Properties predicted by machine learning (not first-principles results):

β-AlxLu1−xGaO3 (x = 0.5)/β-(AlxGa1−x)2O3 (x = 0.625) (substrate: β-Al0.5Ga1.5O3(010))
functional: an ML model of a dielectric-dependent hybrid + SOC
remark: this method failed a lab check
electron barrier from the first layer into the second: 0.51 eV

In0.5625Al0.4375As0.625P0.375/AlAs1−xSbx (x = 0.25) (substrate: InP(001))
functional: ML-HSE06 + SOC
remark: this method failed a lab check
hole barrier from the first layer into the second: -0.20 eV

AlRhZrO5 (space group Cc), In_{Zr}
functional: an ML model of the study of a defect (r2SCAN, against HSE06's band edges, with one trapped carrier's self-interaction removed)
remark: further charges may be stable
defect's formation energy in mid-gap, under the growth that favours it: -0.23 eV

Ag3PS4(110) (Pmn2_1)/Te(10-10) (P3_121) stack
functional: ML-r2SCAN+rVV10 with HSE06 band edges
valence offset (film less substrate): -0.78 eV